At the ML-r²SCAN+rVV10 level, Sr$_2$NiAg (space group No. 160) shows a reflectivity (633 nm) of 52.7 %.
At the ML-DFT-r2SCAN level, La2Be5In3Pd2 (space group P-1) shows a reflectivity (633 nm) of 55.5 %.
According to ML-r²SCAN+rVV10, Au2InSb (space group R-3m) has a reflectivity (633 nm) of 81.3 %.
According to ML-DFT-r2SCAN, PtBiPd (space group No. 63) has a reflectivity (633 nm) of 63.1 %.
According to ML-DFT-r2SCAN, Zr$_3$Rh$_2$PtAu$_3$ (space group No. 189) has a reflectivity (633 nm) of 47.6 %.
According to ML-r²SCAN+rVV10, Nb3AlZnP6 (space group No. 122) has a reflectivity (633 nm) of 43.7 %.
According to ML-DFT-r2SCAN, Sc$_5$AgZn$_4$ (space group No. 123) has a reflectivity (633 nm) of 49.2 %.
According to ML-DFT-r2SCAN, TaAgZn (space group No. 129) has a reflectivity (633 nm) of 62.3 %.
According to ML-DFT-r2SCAN, BaY$_2$Mg$_3$ (space group No. 123) has a reflectivity (633 nm) of 52.6 %.
At the ML-DFT-r2SCAN level, YZnIr (space group No. 194) shows a reflectivity (633 nm) of 57.6 %.
According to ML-DFT-r2SCAN, Ag5Se2F (space group Cm) has a reflectivity (633 nm) of 35.0 %.
At the ML-DFT-r2SCAN level, Ca2ScCu2Al7 (space group R-3m) shows a reflectivity (633 nm) of 58.8 %.
According to ML-DFT-r2SCAN, NdAuSi (space group No. 194) has a reflectivity (633 nm) of 51.1 %.
According to ML-r²SCAN+rVV10, Rb$_3$Ag$_2$I$_7$ (space group No. 139) has a reflectivity (633 nm) of 11.6 %.
At the ML-DFT-r2SCAN level, SrAg$_3$Sn$_2$ (space group No. 12) shows a reflectivity (633 nm) of 51.9 %.
According to ML-DFT-r2SCAN, Sr$_2$RhCu (space group No. 38) has a reflectivity (633 nm) of 47.5 %.
According to ML-DFT-r2SCAN, La$_3$Pd$_6$Ga$_5$ (space group No. 71) has a reflectivity (633 nm) of 54.4 %.
At the ML-DFT-r2SCAN level, La$_8$Sc (space group No. 148) shows a reflectivity (633 nm) of 70.4 %.
According to ML-DFT-r2SCAN, AgAu$_4$Ru (space group No. 12) has a reflectivity (633 nm) of 67.0 %.
At the ML-DFT-r2SCAN level, Hf2ZrPd (space group Pnna) shows a reflectivity (633 nm) of 60.5 %.
At the ML-DFT-r2SCAN level, Y$_2$ZrZn$_4$P$_4$ (space group No. 71) shows a reflectivity (633 nm) of 42.1 %.
According to ML-r²SCAN+rVV10, Si$_4$AsSSe$_2$ (space group No. 10) has a reflectivity (633 nm) of 36.6 %.
At the ML-DFT-r2SCAN level, Ca$_2$Mg$_4$ZnGe$_3$Ir$_2$Au$_3$ (space group No. 72) shows a reflectivity (633 nm) of 52.2 %.
At the ML-r²SCAN+rVV10 level, YTeO (space group No. 4) shows a reflectivity (633 nm) of 47.0 %.
According to ML-DFT-r2SCAN, Ba$_8$RhPd$_2$ (space group No. 12) has a reflectivity (633 nm) of 47.2 %.
At the ML-r²SCAN+rVV10 level, Ba2Cu2NAs (space group P-6m2) shows a reflectivity (633 nm) of 38.0 %.
At the ML-DFT-r2SCAN level, Sc$_2$Be$_{12}$Si$_7$ (space group No. 174) shows a reflectivity (633 nm) of 50.9 %.
At the ML-r²SCAN+rVV10 level, SrSc$_3$As$_3$ (space group No. 12) shows a reflectivity (633 nm) of 30.5 %.
At the ML-DFT-r2SCAN level, LuCu$_2$Ga (space group No. 194) shows a reflectivity (633 nm) of 48.5 %.
According to ML-DFT-r2SCAN, Mg$_{15}$Zn (space group No. 187) has a reflectivity (633 nm) of 90.6 %.
According to ML-DFT-r2SCAN, Ta$_3$Co$_7$Ni$_7$P$_{12}$W$_3$ (space group No. 160) has a reflectivity (633 nm) of 51.5 %.
At the ML-DFT-r2SCAN level, ScMg$_2$Pt$_2$ (space group No. 127) shows a reflectivity (633 nm) of 60.8 %.